Estimates, from a fitted model

compound | ML-estimated highest Γ-point phonon frequency [cm⁻¹]
AsO (arsenic monoxide) (P21/c) is 720
GaMgO2 is 640
NdNa3P2O8 is 1100
RbCo0.9Fe0.1F3 is 430
VCs4Br4N3O10 is 1500
Mn0.15Fe0.85I3O9 is 860
AlS (aluminum monosulfide) is 480
AgGeNO is 920
NbC2Co0.99Ru0.01 (Fm-3m) is 810
Cr0.1GeMn0.9O3 is 790
Bi3Ba4LiO12 is 670
AuSbTe0.25Se0.75 is 200
PtK3CoBiSe6 is 240
C6N is 1800
Gd0.96Y0.04Cr3B4O12 is 1300
MnAg2GeS4 is 390
Cr2NaRb3O8 (P-3m1) is 950
Pr3InB2MoO12 is 1300
GaSc4N3 is 560
BeAs2 is 540
K2PbCl2O is 460
BaMnO2 is 580
Na6LuH17Ru2 is 1800
FeYAsO is 490